{"formula": "non-crystalline (Ge0.51Si0.49)O2", "xc": "ML-r2SCAN+rVV10", "remark": "a learned potential made the glass", "Young's modulus (Y) [GPa]": 55}
{"formula": "non-crystalline In22.1Ge7.4W5.6O64.9", "xc": "ML-r2SCAN+rVV10", "remark": "a learned potential made the glass", "Young's modulus (Y) [GPa]": 87}